# Neural-network predictions for known or invented materials (not first-principles results)

compound & space group & system & method & remark & result \\
\hline
interface of Al0.875In0.125P with In0.0625Al0.3125Ga0.625As grown on ZnSe(001) & - & - & ML-HSE06 with spin–orbit coupling & this method failed a lab check & hole barrier from the first layer into the second -0.75 eV \\
MgCl2O4 bilayer & - & - & ML-r2SCAN+rVV10 & this method failed a lab check & work of separation 0.307 J/m² \\
Mg4In12Si2Sn5Te20 & #6 & - & ML-r²SCAN & - & mean electron effective mass 0.38 electron masses \\
CoSn(0001)/YB4(001) & - & - & ML-r2SCAN+rVV10 & this method failed a lab check & work of separation 3.92 J/m² \\
LiV2N3 & #63 & - & ML-r²SCAN & - & formation energy -1.07 eV per atom \\
Mo4InGaC2(11-20) surface & #187 & - & ML-r²SCAN & - & surface energy 1.91 J/m² \\
Lu4TiF16 & #4 & - & ML-r2SCAN+rVV10 & - & shear modulus 39.8 GPa \\
C4S3Cl4 & #2 & - & ML-r2SCAN+rVV10 & - & shear modulus 5.7 GPa \\
Ba3PbSn12O16 & #174 & - & ML-r2SCAN+U & - & mean linear thermal expansion at 300 K 14.4 ppm/K \\
YBiB3SbO9 & #4 & - & ML-HSE & - & electronic permittivity 3.59 \\
Ta3Ge2C & Pm & neutral Ge vacancy, Ge-rich & ML-r²SCAN & - & formation energy 1.36 eV \\
La18Sb2Te2Ir6Pt(0001) surface & #160 & - & an ML model of the study of adsorption in HSE06+D4 (starting from r2SCAN's structures) & - & adsorption energy of NH3 by HSE06+D4 -0.95 eV \\
Cu(VO)2(PO4)2(11-2) surface & #14 & from the bulk band edges & ML-r²SCAN & - & ionization potential 6.57 eV \\
Sc4C2BiAs & C2 & Bi and As on each other's sites, charge: 0 & ML-r²SCAN & - & energy to exchange two nearby atoms 0.25 eV \\
Pnma CoB(001) on Fm-3m Rb2PbCl6(110) & - & - & ML-r2SCAN+rVV10 with HSE06 band edges & this method failed a lab check & electron barrier -0.18 eV \\
amorphous As8Si44S34Te14 & - & - & ML-r2SCAN+rVV10 & a learned potential made the glass & Young's modulus 28.2 GPa \\